Task: estimate the ML-r²SCAN result for Sr3Ta2CuSn4Pd16 (P63mc).
Answer: imaginary part of the dielectric function at 633 nm 22

Q: What does ML-r²SCAN give for La5Ti2N4 (Pbam)?
A: The imaginary part of the dielectric function at 633 nm is 11.

Task: estimate the ML-r²SCAN result for Mn8Bi3Tb3 (Immm).
Answer: imaginary part of the dielectric function at 633 nm 18

Task: estimate the ML-r²SCAN result for Cu2FeLa8 (P-1).
Answer: imaginary part of the dielectric function at 633 nm 23

Q: What does ML-r²SCAN give for HgCe (Pm-3m)?
A: The imaginary part of the dielectric function at 633 nm is 18.

Q: What does ML-r²SCAN give for AgPrGe (P-62m)?
A: The imaginary part of the dielectric function at 633 nm is 19.

Task: estimate the ML-r²SCAN result for Pd2TmLi2 (I4/mmm).
Answer: imaginary part of the dielectric function at 633 nm 10

Q: What does ML-r²SCAN give for Au2B3 (P6_3/mmc)?
A: The imaginary part of the dielectric function at 633 nm is 14.

Task: estimate the ML-r²SCAN result for Cr2ZrAuN (P4/mmm).
Answer: imaginary part of the dielectric function at 633 nm 19

Task: estimate the ML-r²SCAN result for Sc5Ta2N7 (Cmmm).
Answer: imaginary part of the dielectric function at 633 nm 3

Q: What does ML-r²SCAN give for AuRh2Cd3 (P4/mmm)?
A: The imaginary part of the dielectric function at 633 nm is 17.

Task: estimate the ML-r²SCAN result for Au4RhGa (P6/mmm).
Answer: imaginary part of the dielectric function at 633 nm 18